Fd-3m C(100) on Pnma SrY2O4(001), fit 2
functional: ML-r²SCAN+rVV10
remark: this method failed a lab check
work of separation: 1.93 J/m²

amorphous Fe36B31Co25Ge8
functional: ML-r2SCAN
remark: a learned potential made the glass; the modulus is about 15% above a fully relaxed glass's
Young's modulus: 187 GPa